Surrogate-model predictions

I4/m Ta4N5(001) on P43212 Y2Ge2O7(001) by estimated r2SCAN+rVV10 (remark: this method failed a lab check: work of separation) => ideal work of separation (W_sep) 2.03 J m⁻²
film of ZnS (100) [F4̄3m] on Ga₂AsP (100) [P4̄m2] [zincblende (110)] by estimated r2SCAN+rVV10 => ideal work of separation (W_sep) 0.66 J m⁻²
film of ScNi₂ (100) [Fd3̄m] on TaSi₂ (101̄0) [P6₄22] by estimated r2SCAN+rVV10 => ideal work of separation (W_sep) 4.73 J m⁻²
film of YTaO₄ (010) [P2/c] on Ag₃PSe₄ (010) [Pmn2₁] by estimated r2SCAN+rVV10 => ideal work of separation (W_sep) 0.46 J m⁻²
film of SrNb₂O₆ (101) [P2₁/c] on BaGeO₃ (001) [P2₁2₁2₁] by estimated r2SCAN+rVV10 => ideal work of separation (W_sep) 0.9 J m⁻²
film of BaPbO₃ (001) [Imma] on Ba₂BiSbO₆ (112̄0) [R3̄] by estimated r2SCAN+rVV10 => ideal work of separation (W_sep) 1.66 J m⁻²
Fm-3m Pb(110) on P3121 GeO2(10-10) by estimated r2SCAN+rVV10 (remark: this method failed a lab check: work of separation) => ideal work of separation (W_sep) 1.6 J m⁻²
film of Pb (111) [Fm3̄m] on ZrPtGe (101) [Pnma] by estimated r2SCAN+rVV10 => ideal work of separation (W_sep) 1.78 J m⁻²
film of PbCl₂ (001) [Pnma] on BaF₂ (111) [Fm3̄m] by estimated r2SCAN+rVV10 => ideal work of separation (W_sep) 0.49 J m⁻²
film of In (001) [I4/mmm] on KLaTe₂ (0001) [R3̄m] by estimated r2SCAN+rVV10 (remark: this method failed a lab check: work of separation) => ideal work of separation (W_sep) 0.45 J m⁻²
film of Nb₃Te (111) [Pm3̄n] on HfO₂ (101) [P4₂/nmc] by estimated r2SCAN+rVV10 (remark: this method failed a lab check: work of separation) => ideal work of separation (W_sep) 1.98 J m⁻²
film of NbAu₂ (101̄0) [P6/mmm] on BaAgSb (101̄0) [P6₃/mmc] by estimated r2SCAN+rVV10 (remark: this method failed a lab check: work of separation) => ideal work of separation (W_sep) 1.52 J m⁻²
Fd-3m Pd13Te3(100) on F-43m YNiSb(100) by estimated r2SCAN+rVV10 (remark: this method failed a lab check: work of separation) => ideal work of separation (W_sep) 2.6 J m⁻²
film of BaAu₂P₄ (001) [Fddd] on CdZnTe₂ (100) [P4̄m2] [zincblende (110)] by estimated r2SCAN+rVV10 => ideal work of separation (W_sep) 0.63 J m⁻²
film of Re (0001) [P6₃/mmc] on Ca₃PN (110) [Pm3̄m] by estimated r2SCAN+rVV10 (remark: this method failed a lab check: work of separation) => ideal work of separation (W_sep) 1.29 J m⁻²
film of InGaP₂ (112) [P4̄m2] [zincblende (110)] on CsPbF₃ (110) [Pm3̄m] by estimated r2SCAN+rVV10 => ideal work of separation (W_sep) 0.56 J m⁻²